# ML estimates for real and hypothetical materials (not simulated directly)

According to ML-HSE06 on a learned potential's paths, interstitial S (Sᵢ) diffusion in rhombohedral ScYTeS (#160) (path: the easiest) has an E_mig of 1.32 eV.
At the ML-r2SCAN on a learned potential's paths level, O migration by the vacancy mechanism in SrO2 (I4/m) (charge: 2, path: the easiest) shows an E_mig of 0.95 eV.
At the ML-r2SCAN on a learned potential's paths level, interstitial Pt (Ptᵢ) diffusion in hexagonal TiPt₂Ca (#180) (path: the easiest) shows an E_mig of 0.57 eV.
At the ML-HSE06 on a learned potential's paths level, interstitial N (Nᵢ) diffusion in rhombohedral Hf₂MgN₃F (#166) (ion charge: 2, path: the easiest) shows an E_mig of 1.13 eV.
According to ML-HSE06 on a learned potential's paths, interstitial Ag (Agᵢ) diffusion in tetragonal AlMg₂AgSe₄ (#121) (ion charge: 1, path: the easiest) has an E_mig of 0.19 eV.
At the ML-r2SCAN on a learned potential's paths level, interstitial Zn (Znᵢ) diffusion in cubic RhZn₇ (#225) (path: the easiest) shows an E_mig of 0.07 eV.
At the ML-HSE06 on a learned potential's paths level, O migration by the vacancy mechanism in ZnTeO4 (P4/m) (charge: -2, path: the easiest) shows an E_mig of 0.77 eV.
According to ML-r2SCAN on a learned potential's paths, V_Rb migration in tetragonal Ta₂SrRb₂O₇ (#139) (ion charge: 1, path: the easiest) has an E_mig of 1.10 eV.
According to ML-r2SCAN+rVV10 on a learned potential's paths, Li migration by the interstitial mechanism in Li2SnSe3 (Cc) (charge: 1, path: the easiest) has an E_mig of 0.32 eV.
According to ML-r2SCAN on a learned potential's paths, Sc migration by the vacancy mechanism in Sc (P63/mmc) (path: the easiest) has an E_mig of 0.61 eV.
According to ML-r2SCAN on a learned potential's paths, Sr migration by the vacancy mechanism in BaSr3Ca4Zr8O24 (P1) (charge: 2, path: the easiest) has an E_mig of 3.41 eV.
According to ML-r2SCAN on a learned potential's paths, N migration by the vacancy mechanism in LiTi2VN4 (R-3m) (path: the easiest) has an E_mig of 2.11 eV.
At the ML-r2SCAN on a learned potential's paths level, interstitial S (Sᵢ) diffusion in trigonal Al₃S₅ (#150) (path: the easiest) shows an E_mig of 0.71 eV.
According to ML-HSE06 on a learned potential's paths, V_Ta migration in orthorhombic NbTaMgO₆ (#18) (ion charge: 1, path: the easiest) has an E_mig of 2.66 eV.
According to ML-r2SCAN+rVV10 on a learned potential's paths, In migration by the interstitial mechanism in InP (F-43m) (charge: 3, path: the easiest) has an E_mig of 0.86 eV.
According to ML-r2SCAN on a learned potential's paths, V_Ag migration in tetragonal AGS (#122) (ion charge: 1, path: the easiest) has an E_mig of 0.53 eV.